Approximate values from a learned model for materials that may not exist (not simulated directly).

Q: What does ML-r2SCAN meta-GGA give for the (20-21) surface plane of hexagonal MoC2 [P6_3/mmc]?
A: The workfunction is 4.6 eV.

Q: What does ML-r2SCAN meta-GGA give for the (001) surface plane of tetragonal Sr16Mg8IrPt7O48 [P4]?
A: The workfunction is 4.1 eV.

Task: estimate the ML-r2SCAN meta-GGA result for the (107) surface of Ru3Pt4 [I4/mmm].
Answer: workfunction 5.3 eV

Task: estimate the ML-r2SCAN+rVV10 result for the (100) surface plane of monoclinic Sn2Nb2O5 [C2/m].
Answer: workfunction 3.9 eV